Within ML-r2SCAN+U, the (110) surface plane of manganese molybdate (C2/m, no. 12) is found to have an ionisation energy of 5.8 eV.